Machine-learning estimates, not calculations

{"formula": "wurtzite AlN", "sg": "P63mc", "case": "Fe on Al's site next to S on N's site", "xc": "ML-estimated HSE06", "remark": "shallow levels aren't counted", "(-/0) CTL above the VBM [eV]": 5.57}
{"formula": "monoclinic HfO2", "sg": "P21/c", "case": "Ag on Hf's site next to Ta on Hf's site", "xc": "ML-HSE06", "remark": "shallow levels aren't counted", "(-/0) CTL above the VBM [eV]": 1.5}